Sb–AlGaN2(10-10) interface / ML-DFT (r2SCAN) / interface energy 1.69 J/m^2